ML estimates for possibly hypothetical materials

Calculations on L21 Co$_{2}$FeAl(110) deposited on tetragonal GeO$_{2}$(100) with ML-r²SCAN+rVV10 with HSE06 band edges (remark: this method failed a lab check) yield an E$_{c}$ − E$_{F}$ at the interface of 0.22 eV. Calculations on a film of orthorhombic Si$_{2}$N$_{2}$O(010) on anti-Ruddlesden-Popper Ca$_{4}$P$_{2}$O(001) with ML-r²SCAN+rVV10 with HSE06 band edges yield a VBM of Si$_{2}$N$_{2}$O relative to Ca$_{4}$P$_{2}$O of -2.39 eV. Calculations on a missing F atom in tetragonal At1 F1 Sr1 (space group P4/nmm) with ML-DD-RSH-CAM (remark: further charges may be stable) yield an E(0/+1) - E$_{VBM}$ of 3.15 eV. Calculations on tetragonal Ag2 Ca1 K1 Te4 (space group I4mm) with ML-hybrid DFT (HSE06) yield an estimated electronic band gap of 0.00 eV. Calculations on the a-Zr$_{0.9}$P$_{0.1}$O$_{2.05}$/InP insulator-semiconductor interface with ML-r²SCAN with hybrid band edges (remark: a learned potential made the glass; this method failed a lab check) yield a conduction-band offset ΔE$_{c}$ (Zr$_{0.9}$P$_{0.1}$O$_{2.05}$ relative to InP) of 2.30 eV. With ML-hybrid DFT (HSE06), we obtain for a (221) slab of tetragonal Au1 C2 Cs1 (space group P4/mmm) (from the bulk band edges) an ionization potential of 4.69 eV. Calculations on a Td-WTe$_{2}$ contact to 1L GaS with ML-r²SCAN+rVV10 yield a rigid work of separation of 0.24 J/m². Calculations on orthorhombic Al1 Br8 Nb1 (space group Cmcm) with ML-r²SCAN+rVV10 yield an electron effective mass m* of 4.9 m_e.